A fitted model's guesses for known or invented materials (not simulated directly).

Compound; Space group; Theory; Colour CIELAB (L*)
Co4As3PIr2Rh6; Cmcm; ML-r2SCAN; 79.4
rhombohedral La2RhZnAl6; #148; ML-r2SCAN; 80.7
tetragonal MgCo2Ga2; #127; ML-r2SCAN; 77.3
YPtGa5; P4/mmm; ML-r2SCAN; 81.7
tetragonal Pt3Hf2; #139; ML-r2SCAN; 64.4
rhombohedral BaCoNi2; #160; ML-r2SCAN+rVV10; 77.4
Th2NiP10; Pbam; ML-r2SCAN; 72.4
hexagonal CaCdSi; #187; ML-r2SCAN; 78.6
Ga4SrBi; F-43m; ML-r2SCAN; 90.6
Sr2Pt3; Immm; ML-r2SCAN; 71.2
tetragonal V2CoPt; #123; ML-r2SCAN; 83.6
tetragonal GaHfS; #129; ML-r2SCAN; 69.0
MgAgZn4; F-43m; ML-r2SCAN; 88.6
tetragonal ordered Mg0.75Zn0.25ScAg; #119; ML-r2SCAN+rVV10; 77.7
Ca3La3Ga9CuPt6; P4/mmm; ML-r2SCAN; 79.0
rhombohedral Sr7La4Mg8In8Ga; #166; ML-r2SCAN; 81.8
trigonal Y8Ge3RuS4; #152; ML-r2SCAN; 68.8
monoclinic LaGa3Mg2; #12; ML-r2SCAN; 81.8
SrMg5Pd3Rh10; Immm; ML-r2SCAN; 83.9
Hf3Zr6MnNbZnNi28; F-43m; ML-r2SCAN; 81.9
tetragonal ZrFeBaC; #129; ML-r2SCAN; 71.4
rhombohedral CaHfAsP; #160; ML-r2SCAN; 71.4
Ba4Y4In4Cu3Pt; F-43m; ML-r2SCAN; 75.6
Ba5Y4Al6Ge6; C2/m; ML-r2SCAN; 73.4
La3Y2Ga20Cu15; P4/mmm; ML-r2SCAN; 82.0
Sc2Au2Sn; P4/mbm; ML-r2SCAN; 81.1
tetragonal MgVSn; #107; ML-r2SCAN; 77.8
trigonal ordered Hf0.75Ti0.25As; #156; ML-r2SCAN; 74.2
rhombohedral Zr2Ta3Ga; #166; ML-r2SCAN; 79.8
tetragonal Nb4Ir5Ga; #123; ML-r2SCAN; 79.9
monoclinic S2InSn3; #8; ML-r2SCAN; 78.7
rhombohedral PbSn2Te4; #166; ML-r2SCAN+rVV10; 76.1